Learned estimates of DFT results (not first-principles results):

Within ML-r²SCAN, Zr₂Co₁₂Si₇ [P6̄] is found to have a shear modulus of elasticity of 103 GPa.
Within ML-r²SCAN, Pu₆Sc₈TeS [I4/mmm] is found to have a shear modulus of elasticity of 35.2 GPa.
Within ML-r²SCAN, Sr₄CuIrPt₃Au₃ [P4/mmm] is found to have a shear modulus of elasticity of 30.9 GPa.
Within ML-r²SCAN, TaN₂ [Pcca] is found to have a shear modulus of elasticity of 139 GPa.
Within ML-r2SCAN+rVV10, Li2Al3ZnCdGa3Sb8 [P-3m1] is found to have a shear modulus of elasticity of 24.6 GPa.
Ag₂TaSbO₆ [Pmn2₁] was studied in ML-r2SCAN+rVV10, where its shear modulus of elasticity equals 66 GPa.
Ac4Ge6Te5 [P-6] was studied in ML-r2SCAN+rVV10, where its shear modulus of elasticity equals 27.0 GPa.
Within ML-r²SCAN, FrAuSi2Br6 [Immm] is found to have a shear modulus of elasticity of 3.83 GPa.